Task: estimate the ML-r2SCAN+rVV10 result for NdB6(111) (Pm-3m) on top of SrTiO3(110) (Pm-3m) (remark: this method failed a lab check).
Answer: W_sep 1.24 J/m²